compound & symmetry & method & result \\
\hline
Ca₄PdAu₂ & R3̄m & ML-r2SCAN & plasma frequency ωp 3.4 eV \\
MgPd₃Au & C2/c & ML-r2SCAN & plasma frequency ωp 4.7 eV \\
SrIn₉Al₂ & I4₁/amd & ML-r2SCAN & plasma frequency ωp 4.7 eV \\
ZnCuScS₄ & Imma & ML-r2SCAN & plasma frequency ωp 1.8 eV \\
CaPdS₅ & P4/mmm & ML-r2SCAN & plasma frequency ωp 3.1 eV \\
Sb₈Nb₇O₂₄ & P3̄m1 & ML-r2SCAN, from the Fermi surface & average plasma frequency 2.0 eV \\
Th₅Sn₁₁ & Immm & ML-r2SCAN & plasma frequency ωp 3.2 eV \\
Sm3Pt8Sb4 & Fm-3m & ML-r2SCAN, from the Fermi surface & average plasma frequency 2.7 eV \\
Ba₂Zn₅Si & Cmcm & ML-r2SCAN & intraband plasma energy at the r2SCAN level 2.6 eV \\
Ba₂CuAg & Pmc2₁ & ML-r2SCAN & plasma frequency ωp 2.5 eV \\
Mn₆Pa₂O & C2/m & ML-r2SCAN & plasma frequency ωp 2.0 eV \\
YMg14Zr & Pm & ML-r2SCAN & plasma frequency ωp 3.3 eV \\